Mg2ZnS3 (R-3m), neutral S vacancy, S-rich
functional: ML-r²SCAN+rVV10
defect formation enthalpy ΔH_f: 3.69 eV

Ge6La6N3Th2 (No. 12), neutral vacant N site (Vac_{N}), N-rich
functional: ML-r²SCAN
defect formation enthalpy ΔH_f: 3.17 eV

CuLa3Se3Sn (No. 9), neutral vacant Cu site (Vac_{Cu}), Cu-rich
functional: ML-r²SCAN+rVV10
defect formation enthalpy ΔH_f: 0.15 eV

AlNSn (No. 156), neutral vacant Sn site (Vac_{Sn}), Sn-rich
functional: ML-r²SCAN+rVV10
defect formation enthalpy ΔH_f: 0.43 eV

MnAu6Sn (C2/m), neutral Au vacancy, Au-rich
functional: ML-r²SCAN
defect formation enthalpy ΔH_f: 0.37 eV

B9MgN (No. 166), neutral vacant B site (Vac_{B}), B-rich
functional: ML-r²SCAN
defect formation enthalpy ΔH_f: 4.35 eV

Ge3Mg8Rh4Si9 (No. 12), neutral vacant Rh site (Vac_{Rh}), Rh-rich
functional: ML-r²SCAN
defect formation enthalpy ΔH_f: 2.84 eV

MoO8Ru2Ta (No. 44), neutral vacant O site (Vac_{O}), O-rich
functional: ML-r²SCAN
defect formation enthalpy ΔH_f: 4.13 eV

Sc3P2 (Pm), neutral P vacancy, P-rich
functional: ML-r²SCAN
defect formation enthalpy ΔH_f: 4.40 eV

ordered In0.8Ga0.2N (No. 20), neutral vacant N site (Vac_{N}), N-rich
functional: ML-r²SCAN
defect formation enthalpy ΔH_f: 0.39 eV

Ca3Zn2As2Se2 (R-3m), neutral Se vacancy, Se-rich
functional: ML-r²SCAN+rVV10
defect formation enthalpy ΔH_f: 5.31 eV

FeTeSe (P213), neutral Se vacancy, Se-rich
functional: ML-r²SCAN+rVV10
defect formation enthalpy ΔH_f: 1.98 eV

Ba2SrGa2Si2 (Immm), neutral Si vacancy, Si-rich
functional: ML-r²SCAN
defect formation enthalpy ΔH_f: 1.99 eV

In2OTi (No. 132), neutral vacant O site (Vac_{O}), O-rich
functional: ML-r²SCAN
defect formation enthalpy ΔH_f: 5.23 eV

V2N (divanadium nitride) (No. 62), neutral vacant vanadium site (Va_{V}), V-rich
functional: ML-r²SCAN
defect formation enthalpy ΔH_f: 2.29 eV

SrZn2Ge2 (I4/mmm), neutral Zn vacancy, Zn-rich
functional: ML-r²SCAN
defect formation enthalpy ΔH_f: 0.20 eV